Output of a DFT surrogate (not first-principles results)

* Zn0.875Cd0.125Se0.3125Te0.6875/Al0.5625Ga0.4375Sb on CdSe(110): ML-HSE06 + SOC (remark: this method failed a lab check) hole barrier from the first layer into the second -0.73 eV
* GaN/In$_{0.0625}$Al$_{0.6875}$Ga$_{0.25}$N heterostructure, strained to Al$_{0.25}$Ga$_{0.75}$N (0001): ML-HSE06 + SOC (remark: this method failed a lab check) hole barrier from the first layer into the second 0.43 eV
* GaSb$_{0.3125}$As$_{0.6875}$/CdTe$_{0.25}$S$_{0.75}$ heterostructure, strained to InP (001): ML-HSE06 + SOC (remark: this method failed a lab check) hole barrier from the first layer into the second 0.97 eV
* Al$_{0.125}$In$_{0.875}$P/Ge heterostructure, strained to GaAs (001): ML-HSE06 + SOC (remark: this method failed a lab check) hole barrier from the first layer into the second -0.92 eV
* AlSb/In$_{0.25}$Al$_{0.75}$As$_{0.125}$Sb$_{0.875}$ heterostructure, strained to ZnTe (001): ML-HSE06 + SOC (remark: this method failed a lab check) hole barrier from the first layer into the second -0.10 eV
* AlSb/Al$_{0.1875}$In$_{0.8125}$As heterostructure, strained to In$_{0.9375}$Al$_{0.0625}$As (001): ML-HSE06 + SOC (remark: this method failed a lab check) hole barrier from the first layer into the second 0.34 eV
* In0.25Al0.75N/ZnO on ZnO(0001): ML-HSE06 + SOC (remark: this method failed a lab check) hole barrier from the first layer into the second -0.26 eV
* Cd$_{0.375}$Zn$_{0.625}$Te/GaP$_{0.5}$As$_{0.5}$ heterostructure, strained to InP (001): ML-HSE06 + SOC (remark: this method failed a lab check) hole barrier from the first layer into the second 0.15 eV
* GaAs/Al$_{0.75}$Ga$_{0.25}$As$_{0.6875}$Sb$_{0.3125}$ heterostructure, strained to GaSb (001): ML-HSE06 + SOC (remark: this method failed a lab check) hole barrier from the first layer into the second 0.24 eV
* GaSb/Mg$_{0.6875}$Zn$_{0.3125}$Se heterostructure, strained to In$_{0.5625}$Ga$_{0.4375}$As (110): ML-HSE06 + SOC (remark: this method failed a lab check) hole barrier from the first layer into the second 2.44 eV
* Al0.3125Ga0.6875As/GaAs0.875Sb0.125 on AlAs0.625P0.375(001): ML-HSE06 + SOC (remark: this method failed a lab check) hole barrier from the first layer into the second -0.42 eV
* Al$_{0.625}$In$_{0.375}$As/In$_{0.3125}$Al$_{0.6875}$As$_{0.75}$Sb$_{0.25}$ heterostructure, strained to Al$_{0.125}$Ga$_{0.875}$Sb (001): ML-HSE06 + SOC (remark: this method failed a lab check) hole barrier from the first layer into the second -0.15 eV
* ZnSe/In0.5625Ga0.4375P on GaAs0.8125P0.1875(001): ML-HSE06 + SOC (remark: this method failed a lab check) hole barrier from the first layer into the second -0.42 eV
* Al$_{0.875}$In$_{0.125}$N/In$_{0.125}$Al$_{0.5}$Ga$_{0.375}$N heterostructure, strained to AlN (0001): ML-HSE06 + SOC (remark: this method failed a lab check) hole barrier from the first layer into the second -0.34 eV
* Si$_{0.875}$Ge$_{0.03125}$Sn$_{0.09375}$/Si$_{0.59375}$Ge$_{0.28125}$Sn$_{0.125}$ heterostructure, strained to Ge (001): ML-HSE06 + SOC (remark: this method failed a lab check) hole barrier from the first layer into the second -0.13 eV
* Hg$_{0.1875}$Cd$_{0.8125}$S$_{0.875}$Te$_{0.125}$/AlSb heterostructure, strained to In$_{0.625}$Al$_{0.375}$As (001): ML-HSE06 + SOC (remark: this method failed a lab check) hole barrier from the first layer into the second -1.31 eV
* Al$_{0.3125}$In$_{0.6875}$P/In$_{0.8125}$Ga$_{0.1875}$As$_{0.75}$P$_{0.25}$ heterostructure, strained to InP (001): ML-HSE06 + SOC (remark: this method failed a lab check) hole barrier from the first layer into the second -0.44 eV
* InAs$_{0.125}$P$_{0.5625}$Sb$_{0.3125}$/InAs$_{0.25}$P$_{0.4375}$Sb$_{0.3125}$ heterostructure, strained to In$_{0.25}$Ga$_{0.75}$As (001): ML-HSE06 + SOC (remark: this method failed a lab check) hole barrier from the first layer into the second -0.04 eV
* Ga$_{0.625}$In$_{0.375}$As/Ge heterostructure, strained to GaAs (001): ML-HSE06 + SOC (remark: this method failed a lab check) hole barrier from the first layer into the second -0.39 eV
* AlSb/CdSe0.6875Te0.3125 on Zn0.5625Mg0.4375Te(001): ML-HSE06 + SOC (remark: this method failed a lab check) hole barrier from the first layer into the second 0.77 eV
* AlAs0.4375P0.5625/AlP0.9375Sb0.0625 on GaAs(001): ML-HSE06 + SOC (remark: this method failed a lab check) hole barrier from the first layer into the second -0.09 eV
* GaAs0.5625Sb0.4375/InAs0.4375P0.5625 on InP(001): ML-HSE06 + SOC (remark: this method failed a lab check) hole barrier from the first layer into the second 0.51 eV
* GaSb$_{0.625}$As$_{0.375}$/In$_{0.6875}$Ga$_{0.3125}$As$_{0.3125}$P$_{0.6875}$ heterostructure, strained to GaSb (001): ML-HSE06 + SOC (remark: this method failed a lab check) hole barrier from the first layer into the second 0.50 eV
* CdTe$_{0.625}$Se$_{0.375}$/CdTe heterostructure, strained to ZnTe (001): ML-HSE06 + SOC (remark: this method failed a lab check) hole barrier from the first layer into the second -0.29 eV
* GaSb/Ga$_{0.375}$In$_{0.625}$As heterostructure, strained to InP (001): ML-HSE06 + SOC (remark: this method failed a lab check) hole barrier from the first layer into the second 0.81 eV
* In$_{0.125}$Al$_{0.625}$Ga$_{0.25}$As$_{0.5}$Sb$_{0.5}$/Ga$_{0.875}$In$_{0.125}$Sb heterostructure, strained to InP (001): ML-HSE06 + SOC (remark: this method failed a lab check) hole barrier from the first layer into the second -0.78 eV
* Zn$_{0.625}$Hg$_{0.375}$Te/MgTe$_{0.5625}$Se$_{0.4375}$ heterostructure, strained to CdSe$_{0.75}$Te$_{0.25}$ (001): ML-HSE06 + SOC (remark: this method failed a lab check) hole barrier from the first layer into the second 1.12 eV
* In$_{0.4375}$Al$_{0.0625}$Ga$_{0.5}$As$_{0.5}$P$_{0.5}$/Ga$_{0.1875}$Al$_{0.8125}$As heterostructure, strained to GaAs (001): ML-HSE06 + SOC (remark: this method failed a lab check) hole barrier from the first layer into the second 0.28 eV
* In0.375Ga0.625As0.8125Sb0.1875/Zn0.1875Mg0.8125S0.625Te0.375 on GaAs(001): ML-HSE06 + SOC (remark: this method failed a lab check) hole barrier from the first layer into the second 1.12 eV
* InP$_{0.5}$As$_{0.5}$/Zn$_{0.6875}$Cd$_{0.3125}$S$_{0.625}$Se$_{0.375}$ heterostructure, strained to In$_{0.5}$Al$_{0.5}$As (001): ML-HSE06 + SOC (remark: this method failed a lab check) hole barrier from the first layer into the second 0.83 eV
* GaP0.375Sb0.625/In0.25Al0.125Ga0.625As0.125Sb0.875 on Al0.4375Ga0.5625P(001): ML-HSE06 + SOC (remark: this method failed a lab check) hole barrier from the first layer into the second -0.39 eV
* InAs0.0625P0.9375/In0.4375Ga0.5625As on GaAs(001): ML-HSE06 + SOC (remark: this method failed a lab check) hole barrier from the first layer into the second -0.40 eV